# Approximate values from a learned model for real and hypothetical materials (not first-principles results)

| crystal | functional | interface energy [J/m²] |
|---|---|---|
| CoGa3 on AlGaN2(10-10) | ML-DFT-r2SCAN | 1.58 |
| PtZn deposited on 6H-SiC(0001) | ML-DFT-r2SCAN | 1.22 |
| AuGa₂ deposited on BP(110) | ML-DFT-r2SCAN | 1.53 |
| Cr deposited on AlN(0001) | ML-DFT-r2SCAN | 3.21 |